Estimated by a model fitted to DFT

monoclinic HfO2, complex of beryllium on the hafnium site and an extra, interstitial oxygen atom by ML-estimated HSE06 -> binding energy (positive if they attract) (Fermi level at the host's own trapped hole's level) 0.51 eV
diamond cubic Si (space group Fd-3m), H at an interstitial site and the Li interstitial on neighbouring sites by ML-HSE06 -> binding energy (positive if they attract) (between neutral defects) 1.59 eV
zinc-blende GaAs, Cd_Ga substitution next to phosphorus replacing a gallium atom by estimated HSE06 -> charge-conserving binding energy for Cd_Ga(-1) + P_Ga(+2) → Cd_Ga–P_Ga(+1) 0.68 eV
α-quartz SiO2 (space group P3221), Be on Si's site next to N on O's site by estimated HSE06 (remark: shallow levels aren't counted) -> ε(-1/-2) measured down from the conduction band edge 3.01 eV
wurtzite ZnO, Ag on Zn's site next to Nb on Zn's site by ML-HSE06 -> binding energy of the pair in charge state +1 1.12 eV
molybdenite (MoS2) (space group P63/mmc), nearest-neighbour pair of one Se atom in place of a host S atom and one Zn atom in place of a host Mo atom by ML-HSE06 -> binding energy (positive if they attract) (Fermi level at the conduction band's bottom) 0.02 eV
4H-SiC (space group P63mc), Se substituting for C paired with Se substituting for C by ML-estimated HSE06 -> binding energy associated with Se_C(0) + Se_C(0) → Se_C–Se_C(0) 0.24 eV
2H-AlN, one W atom in place of a host Al atom adjacent to Fe at an interstitial site by ML-predicted HSE06 (remark: shallow levels aren't counted) -> ε(+5/+4) above the valence band maximum 0.15 eV
CdTe, F interstitial in the -1 charge state, zinc-blende by ML-HSE06 -> kinetic barrier to long-range diffusion 0.9 eV
beta-Ga2O3 (space group C2/m), single Ca atom replacing Ga and Mg occupying one Ga site side by side by ML-HSE06 (remark: shallow levels aren't counted) -> E(-1/-2) − E_VBM 1.47 eV
A-type La2O3, single Mg atom replacing La and Be occupying one La site side by side by ML-HSE06 -> binding energy for Be_La(-3) + Mg_La(-1) → Be_La–Mg_La(-4) -0.03 eV
zinc-blende GaP, Mn on Ga's site next to O on P's site by estimated HSE06 -> stabilization energy of the pair in Mn_Ga(-1) + O_P(0) → Mn_Ga–O_P(-1) 0.94 eV
zinc-blende BAs, silver substituting for boron paired with a F_i interstitial by ML-predicted HSE06 (remark: shallow levels aren't counted) -> transition level above valence band (-1/-2) 1.26 eV
quartz-type GeO2, vacant Ge site adjacent to a single Ba atom replacing Ge by surrogate HSE06 (remark: shallow levels aren't counted) -> E(-3/-4) − E_VBM 5.18 eV
zinc-blende ZnSe (space group F-43m), nearest-neighbor pair of a Ta_Zn substitution and a Sr_Zn substitution by surrogate HSE06 (remark: shallow levels aren't counted) -> location of ε(0/-1) above the valence band edge 2.36 eV
diamond-cubic Ge (space group Fd-3m), Ti on the Ge sublattice adjacent to one F atom in an interstitial position by ML-HSE06 (remark: shallow levels aren't counted) -> ε(+1/-1) − E_V 0.19 eV
zinc-blende AlAs (space group F-43m), nearest-neighbour configuration of a single Ni interstitial and a vacancy on the As sublattice by ML-HSE06 (remark: shallow levels aren't counted) -> transition level above valence band (0/-1) 1.35 eV
diamond, As in place of one C atom next to interstitial Ni by ML-HSE06 (remark: shallow levels aren't counted) -> ε(+2/+1) − E_V 0.82 eV
wurtzite GaN (space group P63mc), 1NN complex of Ag substituting for Ga with a single S atom replacing N by surrogate HSE06 -> binding energy evaluated at the conduction band's bottom 1.41 eV
Hf0.5Zr0.5O2 in hafnia's polar orthorhombic form, with Hf and Zr in alternate (001) planes, As_Zr-Cd_Hf complex by surrogate HSE06 -> binding energy for E_F pinned at the conduction band's bottom -0.45 eV
zircon (ZrSiO4), Ag on Zr's site next to In on Si's site by ML-HSE06 -> binding energy of the complex formed via Ag_Zr(-2) + In_Si(-1) → Ag_Zr–In_Si(-3) -0.29 eV
θ-Al2O3 (space group C2/m), Mo_Al-Si_Al complex by surrogate HSE06 -> binding energy when E_F lies at the valence band's top -1.43 eV
monoclinic ZrO2 (space group P21/c), nearest-neighbor pair of an O_i interstitial and substitutional yttrium on the zirconium sublattice by ML-predicted HSE06 (remark: shallow levels aren't counted) -> ε(+1/-1) measured down from the conduction band edge 3.97 eV
hafnon, HfSiO4, first-neighbour pair formed by the In-on-Si substitution and Mg substituting for Si by ML-HSE06 -> energy gain upon In_Si(-1) + Mg_Si(0) → In_Si–Mg_Si(-1) 0.49 eV